# Estimates from a network trained on simulations

A dilute O solute on C's site in C (P63/mmc) was studied in ML-r²SCAN+rVV10, where its heat of solution from its element equals 3.2 eV.
Within ML-DFT-r2SCAN, an isolated S impurity in cubic wolfram (Pm-3n, #223) is found to have a heat of solution from its element of 2.3 eV.
An isolated Al impurity in cubic elemental manganese (P4132, #213) was studied in ML-DFT-r2SCAN, where its heat of solution from its element equals -0.7 eV.
Within ML-DFT-r2SCAN, an isolated Mn impurity in cubic iridium (Fm-3m, #225) is found to have a heat of solution from its element of -0.9 eV.
Within ML-DFT-r2SCAN, an isolated Mn impurity in metallic rhodium is found to have a heat of solution from its element of -0.8 eV.
An isolated Ti impurity in body-centered tetragonal indium metal was studied in ML-DFT-r2SCAN, where its heat of solution from its element equals 0.3 eV.
Within ML-DFT-r2SCAN, a dilute Se solute in Ru (P63/mmc) is found to have a heat of solution from its element of 1.9 eV.
Within ML-DFT-r2SCAN, an isolated Co impurity in cubic elemental tin (Fd-3m, #227) is found to have a heat of solution from its element of 2.1 eV.
Within ML-r²SCAN+rVV10, an isolated Bi impurity in rhombohedral elemental antimony (R-3m, #166) is found to have a heat of solution from its element of 0.2 eV.
An isolated Sn impurity in hexagonal elemental gallium (P63/mmc, #194) was studied in ML-DFT-r2SCAN, where its heat of solution from its element equals 0.7 eV.